Surrogate-model predictions

Task: estimate the ML-predicted r2SCAN result for interstitial Sn in the +1 charge state in SiC (4H).
Answer: migration barrier 3.1 eV

Q: What does estimated HSE06 give for Mn on the Al sublattice in the first coordination shell of one B atom in place of a host Al atom in wurtzite AlN (remark: shallow levels aren't counted)?
A: The thermodynamic 0/-1 level above the valence band is 2.35 eV.

Q: What does ML-estimated HSE06 give for fluorine in place of one oxygen atom paired with a beryllium atom at an interstitial site in monoclinic HfO2 (P21/c) (remark: shallow levels aren't counted)?
A: The transition level above valence band (-1/-3) is 5.61 eV.

Task: estimate the ML-estimated HSE06 result for the nearest-neighbour pair of the O_i defect and the Mn interstitial in α-Al2O3 (remark: shallow levels aren't counted).
Answer: +1/0 level, VBM-referenced 3.67 eV

Task: estimate the ML-predicted HSE06 result for the Al_Zr-W_Zr pair in monoclinic ZrO2.
Answer: binding energy of the neutral pair 3 eV

Q: What does ML-estimated HSE06 give for antimony on the zinc site beside magnesium in place of one gallium atom in InGaZnO4 (P2/m) (an ordered alloy)?
A: The energy gain upon Mg_Ga(-1) + Sb_Zn(+1) → Mg_Ga–Sb_Zn(0) is 0.46 eV.

Q: What does ML-HSE06 give for a Zr_Si substitution paired with a Cr atom at an interstitial site in β-Si3N4 (P63/m)?
A: The binding energy for all-neutral constituents is 0.95 eV.

Task: estimate the ML-estimated HSE06 result for substitutional lanthanum on the gallium sublattice paired with a P_Ga substitution in β-Ga2O3 (remark: shallow levels aren't counted).
Answer: transition level above valence band (+2/0) 3.63 eV

Q: What does estimated HSE06 give for a complex of Cd on the Ge sublattice and As at a site normally held by Ge at nearest-neighbour separation in rutile GeO2?
A: The neutral complex dissociation energy is 3.67 eV.

Task: estimate the ML-predicted HSE06 result for the nearest-neighbour configuration of Si on the O sublattice and Y occupying one Si site in quartz (SiO2) (P3221) (remark: shallow levels aren't counted).
Answer: E_C − ε(-1/-2) 1.54 eV

Q: What does ML-estimated HSE06 give for an interstitial N atom and Cl occupying one O site on neighbouring sites in Cu2O (Pn-3m) (remark: shallow levels aren't counted)?
A: The energy of the +1/0 transition above the valence band top is 0.14 eV.

Q: What does estimated HSE06 give for interstitial Bi carrying total charge +1 in wurtzite GaN?
A: The long-range migration barrier is 1.46 eV.